Estimates, from a fitted model

Here, BaSiTe₃ has an ML-estimated band gap of 1.78 eV.
Here, Cu(MnO₄)₂ has an ML-estimated formation enthalpy per atom of -0.97 eV/atom.
Here, Ru₂Fe₁₂P₇ (#174) has an ML-estimated volume per atom of 11.23 Å³/atom.
Here, Rh2Se3 has an ML-estimated band gap of 0.40 eV.